Surrogate-model predictions

ML-r2SCAN+rVV10 predicts that orthorhombic Ru2Si(001) deposited on cubic RuAl(100) has a work of interfacial separation of 5.01 J m-2.
ML-r2SCAN+rVV10 predicts that B20 PdGa(110) deposited on cubic SrTiO3(110) (remark: this method failed a lab check: work of separation) has a work of interfacial separation of 1.27 J m-2.
ML-r2SCAN+rVV10 gives hexagonal Pd2Si(0001) deposited on rhombohedral Ca2Pt3O8(0001) (remark: this method failed a lab check: work of separation) a work of interfacial separation of 1.61 J m-2.
ML-r2SCAN+rVV10 predicts that Pm-3m YMg(100) on I4/mmm WSi2(110) has a work of interfacial separation of 3.09 J m-2.